Estimates, from a fitted model

# ML-estimated band gap [electron-volts]; ML-estimated room-temperature thermal conductivity [W m⁻¹ K⁻¹]; ML-estimated Vickers hardness [GPa]; ML-estimated modulus of compression [GPa]; ML-estimated atomic volume Ω [Å^3]
CdAlAsSe | 2.1 5.1 2.86 65 25
KBiS<sub>2</sub>O<sub>8</sub> | 4.1 1.5 2.35 38.9 13.8
Gd<sub>0.73</sub>Fe<sub>0.27</sub>VO<sub>4</sub> | 2.4 2.8 6.2 119 13.4
NaN | 1.6 9 1.48 31.9 14.6
CuBiP<sub>1.75</sub>Sn<sub>0.25</sub>Se<sub>6</sub> (P-31c, no. 163) | 1.2 1.2 1.46 32.9 25
GdH<sub>2</sub>BrO<sub>5</sub> | 4.9 1.4 2.52 54 12.2
Bi<sub>4</sub>CuTe<sub>7</sub> | 0.24 1.0 1.02 33.4 32
La<sub>0.87</sub>Y<sub>0.13</sub>H<sub>3</sub> | 2.0 3.4 4.74 68 11.0
Ca<sub>2</sub>ZrSn<sub>0.9</sub>Ge<sub>0.1</sub>O<sub>6</sub> | 4.5 3.5 8.9 161 12.5
Sm0.96Y0.04N | 1.4 4.7 12.5 160 16.0
ZnHg<sub>3</sub>S<sub>1.99</sub>O<sub>0.01</sub>Cl<sub>4</sub> | 2.6 0.42 0.68 27.2 26
Co<sub>2.83</sub>In<sub>0.17</sub>O<sub>4</sub> | 1.4 9 12.4 212 9.4
Cs<sub>2</sub>Hg<sub>1.5</sub>Zn<sub>1.5</sub>Se<sub>4</sub> (Ibam, no. 72) | 2.4 0.43 1.14 25.0 30
InAs<sub>0.36</sub>P<sub>0.64</sub> | 1.0 18 4.37 64 26
Ba<sub>0.69</sub>Sr<sub>0.31</sub>MnO<sub>3</sub> | 2.2 2.2 7.0 114 12.8
CuBiTeCl2 | 1.0 0.71 0.91 37.9 26
InCsO<sub>2</sub> | 3.5 3.0 3.28 64 19.8
Sc<sub>0.3</sub>Y<sub>0.7</sub>Cu<sub>3</sub>Se<sub>3</sub> | 0.80 0.9 2.41 69 19.3
Mg<sub>2</sub>SiS<sub>4</sub> | 4.3 2.5 3.41 60 19.8
YBi2O4F | 2.7 1.7 4.01 89 15.1
Cs0.85K0.15InS2 | 3.3 0.9 1.27 23.4 31
FeCs<sub>3</sub>F<sub>5</sub> | 3.7 0.9 1.41 27.2 22
Ru<sub>0.8</sub>Rh<sub>0.2</sub>S<sub>1.95</sub> | 1.2 12 15.0 180 14.9
AlBr<sub>2.2</sub>I<sub>0.8</sub> | 4.7 1.0 0.68 8.0 36